1. GaPbSbO6 (P4_2nm), temperature: 300: ML-r2SCAN average lattice thermal conductivity κL at room temperature without isotope scattering (Boltzmann transport equation, r2SCAN) 13.1 W/m·K
2. Ba16TiSn7O32 (C2/m), at a temperature of 300 K: ML-r2SCAN kL (no isotope scattering) 2.57 W/m·K
3. ZrSnW4S16 (C2/c), at 300 K: ML-r2SCAN kL (no isotope scattering) 3.6 W/m·K
4. Zn3Sn2Ge5O14 (R3m), temperature: 300: ML-r2SCAN average lattice thermal conductivity κL at room temperature without isotope scattering (Boltzmann transport equation, r2SCAN) 1.80 W/m·K